{"formula": "HfBr4", "sg": "I4_1/amd, no. 141", "xc": "ML-r2SCAN", "predicted smallest direct band-gap energy E_g,dir [eV]": 3.24}
{"formula": "C22H12S4", "sg": "C2/c, no. 15", "xc": "ML-r²SCAN+rVV10", "mass per unit volume [g cm⁻³]": 1.59}
{"formula": "Mg2MnFeO6", "sg": "P1, no. 1", "xc": "ML-r²SCAN+U", "single-crystal elastic constant C33 [GPa]": 290}
{"formula": "TiZnSi", "sg": "P4/nmm, no. 129", "xc": "ML-r2SCAN", "single-crystal elastic constant C33 [GPa]": 241}